Surrogate-model predictions

At the estimated r2SCAN+rVV10 level, a 2H delafossite AgAlO2(10-10)/monoclinic MgWO4(110) junction shows a work of separation of 0.91 J/m2.
According to estimated r2SCAN+rVV10, a cubic LaZn(110)/face-centered cubic Au(110) junction has a work of separation of 3.1 J/m2.
According to estimated r2SCAN+rVV10, a face-centered cubic Pd(100)/tetragonal AgGaSe2(101) junction (remark: this method failed a lab check: work of separation) has a work of separation of 1.98 J/m2.
At the estimated r2SCAN+rVV10 level, a TiN(001)/ZnAl2O4(001) stack (remark: this method failed a lab check: a work of adhesion's change between two substrates) shows a work of separation of 2.35 J/m2.
At the estimated r2SCAN+rVV10 level, a cubic HfO2(110)/orthorhombic CsS(010) junction shows a work of separation of 0.59 J/m2.
At the estimated r2SCAN+rVV10 level, Rh(001) on YPO4(100) (zircon structure) (remark: this method failed a lab check: a work of adhesion's change between two substrates) shows a work of separation of 1 J/m2.
At the estimated r2SCAN+rVV10 level, a cubic FeNi3(111)/hexagonal C(0001) junction shows a work of separation of 0.55 J/m2.
At the estimated r2SCAN+rVV10 level, a hexagonal MgB2(10-11)/cubic C(111) junction (remark: this method failed a lab check: work of separation) shows a work of separation of 4.41 J/m2.